Machine-learning estimates for known or invented materials (not calculations):

## B2 YAg(100) deposited on orthorhombic LaYO3(001)
ML-r²SCAN+rVV10 results
remark: this method failed a lab check
interfacial work of separation: 1.85 J m-2

## Bi2Ca3Te6 in P63mc
ML-DFT (r2SCAN) results
ε∞ (r2SCAN): 11.8

## orthorhombic Cs2Se3(010) deposited on rhombohedral RbHoS2(11-20)
ML-r²SCAN+rVV10 results
remark: this method failed a lab check
interfacial work of separation: 0.44 J m-2

## RbCaBrCl4 in Pnma
ML-HSEsol results
ε∞: 2.84

## H15C12NO in P-1
ML-r²SCAN+rVV10 results
bulk modulus B0: 12.3 GPa

## Ge2Lu2O7 in P41212, Lu vacancy diffusion, ion charge: 3, path: the easiest
ML-r²SCAN on a learned potential's paths results
diffusion barrier: 2.47 eV

## Ga6Hf6Ni2PdTi12 in C2/c
ML-DFT (r2SCAN) results
free-carrier plasma frequency: 1.54 eV

## BrCeP in P4/nmm, Ce self-interstitial
ML-hybrid DFT (HSE06) results
remark: further charges may be stable
(+1/0) CTL above the VBM: 1.08 eV

## Al0.375Ga0.625As0.0625Sb0.9375–InSb heterointerface, coherently strained to (001)-oriented GaSb
ML-HSE06 with spin–orbit coupling results
remark: this method failed a lab check
conduction band offset (InSb relative to Al0.375Ga0.625As0.0625Sb0.9375): -0.41 eV

## AgAuTeS3 in P21/c, S vacancy, in the growth that favours it most
ML-r²SCAN with HSE06 band edges results
remark: further charges may be stable
E_form (EF at midgap): 1.01 eV

## Cu3AlSn2 in P6/mmm
ML-DFT (r2SCAN) results
E_f: 0.05 eV/atom

## PdRu3Sc2 in Cmmm
ML-DFT (r2SCAN) results
bulk modulus B0: 182 GPa